Surrogate-model predictions:

We ran ML-r²SCAN on the (11-20) surface of Sc2GeBSe in P63/mmc and found that its WF is 3.7 eV.
When a (010)-oriented CHfTi2 surface in Cmmm is calculated with ML-r²SCAN, the WF is 3.5 eV.